Neural-network predictions for possibly hypothetical materials.

compound	space group	theory	me* [m₀]
AlMoO4F	C2/m	ML-r2SCAN	4.2
MgB2S4	R-3	ML-r2SCAN	1.13
KNaSi10O21	P2/c	ML-HSE06 with spin-orbit coupling where it matters, over all directions	0.54
Sr25Sc6Cl6O33	P2/m	ML-r2SCAN	1.44
BiAu8O4(AsO4)7	C2	ML-r2SCAN	5.5
Rb3Y2BiSe6	C2/m	ML-r2SCAN+rVV10	0.83
C6H12FeN8O8	P-1	ML-r2SCAN	7.3
BaPtWO6	P2_1	ML-r2SCAN	2.56
K12Rb5Na8I20Br5	P-1	ML-r2SCAN+rVV10	0.38
HfPdS4O16	Pnma	ML-r2SCAN	7.7
Ba3As2Au2S11	P1	ML-r2SCAN+rVV10	0.89
Ca2Sn3PtS9	P-1	ML-r2SCAN+rVV10	0.82
CsTlSiOSe2	C2/m	ML-r2SCAN+rVV10	0.79
AgZn2MoO6	P21/c	ML-r2SCAN	3.3
Ce2Mg2ZnSiN6	P1	ML-r2SCAN	18.0
magnesium metavanadate (MgV2O6)	C2/m	ML-r2SCAN+U	4.2
GeSb4Te6S	P-3m1	ML-r2SCAN+rVV10	0.179
Na2InPuI6	R3	ML-r2SCAN+rVV10	26.6
Rb3InBr6	Pbcn	ML-r2SCAN+rVV10	0.70
TlVPaS5	C2/m	ML-r2SCAN	4.5
BaBiSe2	C2	ML-r2SCAN+rVV10	0.36
Be2MnCrN4	P63/m	ML-r2SCAN+U	1.82
Cs2Zr(AsO4)2	P-3	ML-r2SCAN	0.86
CaH3IO6	R3	ML-r2SCAN+rVV10	0.90